# ML estimates for possibly hypothetical materials (not calculations)

Within ML-r²SCAN, the cubic ScHfRu2(211) surface (Fm-3m, No. 225) is found to have an E_vac − E_F of 3.6 eV.
Within ML-r2SCAN+rVV10, amorphous In0.41Sn0.31Zn0.28O1.515 (remark: a learned potential made the glass) is found to have an E of 111 GPa.
Within ML-r2SCANh, tetragonal Ca6CBi2 (P4/mmm, No. 123) (remark: without LO-TO splitting) is found to have a highest Γ-point phonon frequency of 409 cm-1.
Within ML-r²SCAN, orthorhombic U2Ag6WO12 (Imm2, No. 44) is found to have an estimated band gap of 1.2 eV.
Lu and Se on each other's sites in Lu3Se4 (R-3m) (charge: 0) was studied in ML-r2SCAN+rVV10, where its defect formation energy E_form of a closely spaced antisite pair equals 7.1 eV.
trigonal Nb9Np4C6 (P-3m1, No. 164) was studied in ML-r²SCAN, where its modulus of rigidity (G) equals 80 GPa.
Within ML-r2SCAN+rVV10 with HSE06 band edges, cubic gallium nitride (110) on orthorhombic barium titanate (010) is found to have a valence band offset (GaN relative to BaTiO3) of 1.8 eV.
orthorhombic PbPt35S36 (Pmm2, No. 25) was studied in ML-r²SCAN, where its electron effective mass equals 0.9 m_e.
A fluorine interstitial in rhombohedral NaLiSb2F12 (R-3, No. 148) (at the chemical potential limit most favorable to the defect) was studied in ML-r2SCAN with HSE06 band edges (remark: further charges may be stable), where its ΔH_f (E_F = E_VBM + E_g/2) equals 1.9 eV.
rhombohedral La4YSc3S8 (R-3m, No. 166) was studied in ML-HSE06, where its estimated band gap equals 0.0 eV.
beryllium on zinc oxide (10-10) was studied in ML-r2SCAN with HSE06 band edges (remark: this method failed a lab check), where its n-SBH equals -0.4 eV.
orthorhombic Ti10Ga6Ni21Ir (Cmmm, No. 65) was studied in ML-r²SCAN, where its modulus of rigidity (G) equals 69 GPa.